ML estimates for possibly hypothetical materials (not calculations).

monoclinic UCe2Ca3P6 (C2/m) by ML-r2SCAN+rVV10 -> maximum plasma frequency 0.72 eV
Y3Zn9Ga2 (Immm) by ML-DFT-r2SCAN -> C66 61.2 GPa